According to ML-r2SCAN meta-GGA, Ni5PdGa6 (Immm) has a dip reflectivity R_dip of 36.0 %.
At the ML-r2SCAN+U shifted to the HSE06 gap level, ZnMn3O(VO4)3 (P2_1/m) shows a predicted E_onset − E_g of 0.136 eV.
At the ML-r2SCAN meta-GGA level, HfAuAl (P-6m2) shows a solar absorptance of an opaque sample of 48.5 %.
At the ML-r2SCAN meta-GGA level, EuAg4 (Imma) shows an imaginary part of the dielectric constant due to interband transitions at 0.75 eV of 59.